Output of a DFT surrogate for materials that may not exist.

formula & symmetry & case & theory & migration energy [eV] \\
\hline
Hf7SnO16 & #119 & Hf_i diffusion, ion charge: 2, path: the easiest & ML-r2SCAN on a learned potential's paths & 1.59 \\
RaTiO3 & #221 & Vac_O migration, ion charge: -2, path: the easiest & ML-r2SCAN on a learned potential's paths & 0.62 \\
Zn2(TeO3)Br2 & #56 & Vac_Zn migration, ion charge: 2, path: the easiest & ML-r2SCAN+rVV10 on a learned potential's paths & 0.66 \\
Ga2O3 & #167 & Vac_Ga migration, ion charge: 3, path: the easiest & ML-r2SCAN+U on a learned potential's paths & 1.67 \\
Ba4Bi2O & #139 & Ba_i diffusion, ion charge: 2, path: the easiest & ML-r2SCAN+rVV10 on a learned potential's paths & 0.66 \\
AgAlO2 & #122 & Ag_i diffusion, ion charge: 1, path: the easiest & ML-r2SCAN+rVV10 on a learned potential's paths & 0.04 \\
ZnCd7Te8 & F-43m & Zn migration by the interstitial mechanism, charge: 2, path: the easiest & ML-HSE06 on a learned potential's paths & 0.79 \\
MgIn7V7O28(SO4) & P-1 & In migration by the vacancy mechanism, charge: 2, path: the easiest & ML-HSE06 on a learned potential's paths & 2.09 \\